We used a machine-learned model to estimate what the named method would give for every value below; these are not calculations or measurements. Some random noise has been added.

Note on Cr on Ge's site next to interstitial Mn in zinc-blende SiGe (F-43m, an ordered alloy): binding energy (positive if they attract) (between neutral defects) with ML-DFT-HSE06 is 2.11 eV.
For the complex formed when an extra zirconium atom between lattice sites joins a vacant site bordered by four Se in substitutional positions in diamond-cubic Ge (Fd-3m) (remark: all defects neutral), the stepwise interstitial binding energy expected from ML-DFT-HSE06 is 2.31 eV.
If you need the Eb (neutral pair from neutral constituents, positive = bound) for interstitial H next to interstitial Na in diamond cubic Si (Fd-3m), ML-DFT-HSE06 gives 0.96 eV.
The ML-DFT-HSE06 functional places the trap binding energy (last interstitial only, all species neutral, positive if trapped) for the iron interstitial trapped by the vacancy-dopant cluster TeV in diamond-cubic Ge at about 3.31 eV.
Density functional theory with ML-DFT-HSE06 puts the E$_{bind}$ for neutral defects (positive means attraction) for a substitutional magnesium atom complexed with the ruthenium interstitial in germanium at about 2.0 eV.
System: a substitutional chlorine atom paired with vanadium at an interstitial site in diamond-cubic germanium (Fd-3m, no. 227); functional: ML-DFT-HSE06; pair binding energy (energy released on pairing) for neutral pair from neutral constituents: 2.6 eV.
Going by ML-DFT-HSE06, the pairing energy (energy cost of separating the pair) for neutral defects for the Pt-Hf pair (Pt_Ge–Hf_Ge) in Ge should be 1.21 eV.
If ML-DFT-HSE06 is used for the Mn-F pair (Mn_Ge–F_i) in zinc-blende Si0.5Ge0.5 (an ordered alloy), the resulting binding energy (positive if they attract) (between neutral defects) is about 0.9 eV.
For a system consisting of selenium on the germanium site complexed with an interstitial vanadium atom in zinc-blende Si0.5Ge0.5 (F-43m, an ordered alloy), the ML-DFT-HSE06 complex binding energy (> 0 is attractive) for neutral pair from neutral constituents is 0.9 eV.
Within ML-DFT-HSE06, the binding energy for neutral pair from neutral constituents (positive if bound) for Zr substituting for Si adjacent to Co substituting for Ge (Zr_Si–Co_Ge) in zinc-blende SiGe (F-43m, long-range-ordered alloy) comes to about 1.56 eV.
For the Eb for neutral defects (isolated defects minus complex) of Ta on Si's site next to interstitial Ta in diamond cubic Si (Fd-3m), ML-DFT-HSE06 yields about 2.2 eV.
The value we adopt for the ML-DFT-HSE06 total cluster binding energy of a dopant-vacancy complex of composition B2Se2V in Si (remark: all defects neutral) is about 7.0 eV.
